Note: every value here is a machine-learned estimate of the named method's result; none was calculated or measured. Some random noise has been added.

For the Au_i–Mo_i center in carbon (Fd-3m), the surrogate HSE06 pairing energy for neutral pair from neutral constituents (positive if bound) is about 3.4 eV.
Surrogate r²SCAN puts the segregation energy (energy change on moving the dopant from inside the semiconductor to its most stable interface site) for a single Mo interstitial at the interface of Si(111) with an overlayer of K (remark: an idealized interface) at -1.6 eV.
The surrogate HSE06 pairing energy for neutral pair from neutral constituents (> 0 is attractive) for Br on O's site next to P on Zn's site in wurtzite ZnO (P63mc) is -0.6 eV.
Result for S at an interstitial site in the interfacial region of Y₂Au/Si(110) (remark: an idealized interface), surrogate r²SCAN level, best-site segregation energy: about -3.7 eV.
Using surrogate r2SCAN+rVV10, we find that the work of separation for Rh(001) deposited over Mg at 3/4 monolayer coverage on SnO₂(110) (remark: this method failed a lab check: a work of adhesion's change between two substrates) is about 2.3 J/m^2.
The surrogate r²SCAN value of the bulk-to-interface transfer energy (dopant energy at the best interface site minus that in the semiconductor) for one Ta atom in an interstitial position at the interface between V₃B₂ and Si(100) (remark: an idealized interface) is about -2.3 eV.
Checked the surrogate r2SCAN+rVV10 relaxed work of separation (cost per unit area of detaching the film, with the impurity on the more favourable face) for Ti₅Si₃(101̄0) covered first with C impurities at 4.6e14 cm⁻² and then with W(110) (remark: this method has passed no lab check, and failed one on pairs that react) and got 5.1 J/m^2.
